These calculated values have been blurred a little, so none is exact

α-quartz SiO2, (Ga(Si) + N(O)) complex by approximate DFT-HSE06 -> transition level ε(+/0) measured from the VBM 1.73 eV
m-HfO2, (V(Hf) + V(O)) complex by approximate DFT-HSE06 (remark: v_Hf–v_O(-4) may not be converged) -> transition level ε(3−/4−) measured from the VBM 5.69 eV
beta-Ga2O3, (V(Ga) + H(i)) complex by approximate DFT-HSE06 (remark: v_Ga–H_i(+2) can rearrange into a lower defect; the host may rearrange around v_Ga–H_i(+2); the host may rearrange around v_Ga–H_i(+1); v_Ga–H_i can rearrange into a lower defect) -> transition level ε(2+/+) measured from the VBM 0.9 eV
diamond cubic Si in Fd-3m, Bi on Si's site next to Te on Si's site by approximate DFT-HSE06 -> transition level ε(+/0) measured from the VBM 1.01 eV
monoclinic ZrO2 in P21/c, (Al(Zr) + Si(Zr)) complex by approximate DFT-HSE06 -> transition level ε(0/−) measured from the VBM 1.24 eV
cubic Sc2O3 in Ia-3, (N(O) + Zr(Sc)) complex by approximate DFT-HSE06 -> transition level ε(2+/+) measured from the VBM 1.38 eV
anatase TiO2 in I41/amd, Y on Ti's site by approximate DFT-HSE06 (remark: the host may rearrange around Y_Ti(+1)) -> transition level ε(+/0) measured from the VBM 0.46 eV
CuAu-I ordered InGaAs2, (Si(In) + V(In)) complex, alloy in an ordered configuration by approximate DFT-HSE06 -> transition level ε(0/−) measured from the VBM 0.06 eV
4H-SiC, (Cl(C) + Sc(Si)) complex by approximate DFT-HSE06 -> transition level ε(2+/+) measured from the VBM 2.09 eV
alpha-Al2O3, (V(Al) + V(O)) complex by approximate DFT-HSE06 (remark: the host may rearrange around v_Al–v_O(+2)) -> transition level ε(2+/+) measured from the VBM 1.06 eV
cubic Y2O3 in Ia-3, (Ge(Y) + Ge(Y)) complex by approximate DFT-HSE06 -> transition level ε(2+/0) measured from the VBM 3.49 eV
zinc-blende CdTe, (As(Te) + As(Te)) complex by approximate DFT-HSE06 (remark: a lower state of As_Te–As_Te(-1) may be missing; a lower state of As_Te–As_Te(+1) may be missing) -> transition level ε(+/−) measured from the VBM 0.35 eV
wurtzite AlN in P63mc, (C(N) + V(Al)) complex by approximate DFT-HSE06 (remark: C_N–v_Al(-4) may not be converged; C_N–v_Al can rearrange into a lower defect) -> transition level ε(3−/4−) measured from the VBM 4.95 eV
rutile SnO2, Zn(Sn) center by approximate DFT-HSE06 -> transition level ε(+/0) measured from the VBM 0.58 eV
2H-WSe2, V(W) center by approximate DFT-HSE06 -> transition level ε(0/−) measured from the VBM 0.63 eV
HfZrO4 in Pc, (Sr(Hf) + H(i)) complex, alloy in an ordered configuration by approximate DFT-HSE06 (remark: the host may rearrange around Sr_Hf–H_i(+1)) -> transition level ε(+/−) measured from the VBM 1.02 eV
β-Si3N4, (P(Si) + Ti(Si)) complex by approximate DFT-HSE06 (remark: some electrons of P_Si–Ti_Si(-4) may be the host's own; P_Si–Ti_Si(-4) may not be converged; some electrons of P_Si–Ti_Si(-5) may be the host's own; P_Si–Ti_Si(-5) may not be converged) -> transition level ε(4−/5−) measured from the VBM 5.46 eV
wurtzite GaN in P63mc, As on N's site next to Zn on Ga's site by approximate DFT-HSE06 (remark: As_N–Zn_Ga can rearrange into a lower defect) -> transition level ε(0/−) measured from the VBM 2 eV
bixbyite In2O3 in Ia-3, S on O's site by approximate DFT-HSE06 (remark: the host may rearrange around S_O(+6); S_O(+6) may not be converged; the host may rearrange around S_O(+4); S_O(+4) may not be converged) -> transition level ε(6+/4+) measured from the VBM 0.51 eV
h-BN, V(B) center by approximate DFT-HSE06 (remark: v_B can rearrange into a lower defect) -> transition level ε(0/−) measured from the VBM 1.25 eV
zinc-blende GaAs in F-43m, As on Ga's site next to B on Ga's site by approximate DFT-HSE06 -> transition level ε(2+/+) measured from the VBM 1.07 eV
tetragonal SrTiO3, (Fe(Ti) + V(O)) complex by approximate DFT-HSE06 (remark: sensitive to the host's soft mode; the perfect host can distort, which the reference lacks) -> transition level ε(+/0) measured from the VBM 2.73 eV
zinc-blende GaSb in F-43m, (Zn(Ga) + V(Ga)) complex by approximate DFT-HSE06 -> transition level ε(2−/3−) measured from the VBM 0.79 eV
wurtzite ZnO in P63mc, (V(O) + V(O)) complex by approximate DFT-HSE06 -> transition level ε(2+/0) measured from the VBM 1.99 eV